Estimates from a network trained on simulations (not simulated directly).

| Compound | Space group | Theory | Electrical resistivity at 300 K [μΩ cm] |
|---|---|---|---|
| In7Cu21Te2W | P-3m1 | ML-r2SCAN | 26 |
| V10Cr5Si3 | P4/mmm | ML-r2SCAN | 60 |
| nickel monoarsenide | P63/mmc | ML-PBEsol + spin-orbit coupling | 13 |
| MgCd | Pm | ML-r2SCAN | 7 |
| V2OS3 | P-1 | ML-PBEsol | 130 |
| titanium diboride | P6/mmm | ML-r2SCAN | 6 |
| NdRh3B2 | P6/mmm | ML-PBEsol | 32 |
| Mg3Sn6B2Mo | R-3m | ML-r2SCAN | 40 |